Surrogate-model predictions for real and hypothetical materials

We ran ML-r2SCAN with HSE06's shift on Bi26.1Pb17.4O56.5 glass (remark: a learned potential made the glass; this method failed a lab check) and found that its predicted Tauc-plot optical bandgap is 2.84 eV.
When BeLa4InTe4 (space group P-3m1, No. 164) is calculated with ML-r2SCAN+rVV10, the formation enthalpy is -1.36 eV/atom.
When amorphous As20Se23Al23S34 is calculated with ML-r2SCAN+D3 (remark: a learned potential made the glass), the ΔE_f is -0.57 eV/atom.
We ran ML-r2SCAN+rVV10 on a neutral vacancy on the Ni sublattice in ThNiSb (space group F-43m, No. 216) (Ni-rich) and found that its E_f is 0.57 eV.
When the (113) surface of NaInTe2 (space group P-4m2) is calculated with ML-r2SCAN, the surface energy σ is 0.27 J m-2.
When a neutral B vacancy in BVO4 (space group C2/m) (B-rich) is calculated with ML-r2SCAN, the E_f is 9.08 eV.
We ran ML-r2SCAN+rVV10 on BiRh2AsTe2(001) surface (space group P21, No. 4) and found that its surface energy σ is 0.97 J m-2.
When amorphous Si52Mg48 oxynitride with 7% N is calculated with ML-r2SCAN (remark: a learned potential made the glass), the predicted band gap E_g including band-tail states is 3.73 eV.
When In2HfI6 (space group R-3, No. 148) is calculated with ML-r2SCAN+rVV10, the electron band mass is 1.68 m_0.
We ran ML-r2SCAN with HSE06 band edges on Zr on the Ga site in Sr3Ga4O9 (space group R32, No. 155) (remark: further charges may be stable) and found that its (+1/0) level relative to the valence band maximum is 4.53 eV.
When a film of amorphous Er2Sr2O5 on GaN is calculated with ML-r2SCAN with hybrid band edges (remark: a learned potential made the glass; this method failed a lab check; 4f levels left out), the barrier height for electrons going from GaN to Er2Sr2O5 is 1.35 eV.
We ran ML-r2SCAN+rVV10 on Mo(111)/ML HfS2 and found that its unrelaxed work of adhesion is 2.15 J m-2.
We ran ML-HSE06 on C4H14GaN(101) surface (space group Pnma, No. 62) (from the bulk band edges) and found that its ionization energy is 6.92 eV.
When Dy2Re6S11 (space group R-3c, No. 167) is calculated with ML-r2SCAN (remark: 4f levels left out), the predicted bandgap is 1.57 eV.
When Pd6PtIr2 (space group C2/m, No. 12) is calculated with ML-r2SCAN, the Drude plasma energy ħΩ_p is 4.94 eV.
We ran ML-r2SCAN on Hf6Mn3V8Fe (space group Cccm, No. 66) and found that its bulk modulus K is 116 GPa.
When a vacancy on the Te sublattice in Hg3Te2Se (space group C2, No. 5) is calculated with ML-HSE06 (remark: further charges may be stable), the (+1/0) level relative to the valence band maximum is 0.51 eV.
We ran ML-r2SCAN on C9H12CuN2O7 (space group P-1, No. 2) and found that its high-frequency dielectric constant ε_∞ is 2.91.
When amorphous Ta38Ba37Te25 oxide is calculated with ML-r2SCAN+rVV10 (remark: a learned potential made the glass), the mass per unit volume is 6.25 g cm⁻³.
We ran ML-r2SCAN+U on Mn3TiO6 (space group P1, No. 1) and found that its electron band mass is 2.65 m_0.
We ran ML-r2SCAN with hybrid band edges on a film of amorphous Hf0.7B0.3O1.85 on GaN (remark: a learned potential made the glass; this method failed a lab check) and found that its barrier height for electrons going from GaN to Hf0.7B0.3O1.85 is 2.38 eV.
We ran ML-RPBE on Ti3VC2Bi2(0001) surface (space group P3m1, No. 156) and found that its H adsorption energy (RPBE) is -0.79 eV.
We ran ML-r2SCAN+rVV10 on Na6Si2S7 (space group C2/c, No. 15) and found that its formation enthalpy is -1.27 eV/atom.
When the (11-20) surface of Sr3Cr2MoO9 (space group P63/mmc) (from the bulk band edges) is calculated with ML-HSE06, the ionization energy is 6.18 eV.